Within an ML model of the study of a defect (r2SCAN, against HSE06's band edges), Cr replacing Ni in Ni3Mg2O8 (C2/m, #12) (remark: further charges may be stable) is found to have an energy of formation of the defect with the Fermi energy at the gap centre, in the growth limit that favours it of 0.6 eV.